# Values estimated by a neural network for possibly hypothetical materials (not simulated directly)

MnTlAlS4 (I-4) | ML-r2SCAN, with HSE06's ε∞ | εs 10.8
GdAgAu (P-62m) | ML-DFT-r2SCAN | estimated electronic band gap 0.00 eV
Sc10Sn3Sb3 (Cm) | ML-DFT-r2SCAN | direction-averaged coefficient of linear thermal expansion (CLTE) at 300 K 11.8 ppm/°C
tetragonal KAlF4(001)/tetragonal Sr4P2O(001) stack | ML-r2SCAN+rVV10 (remark: this method failed a lab check) | ideal work of separation 0.39 J m-2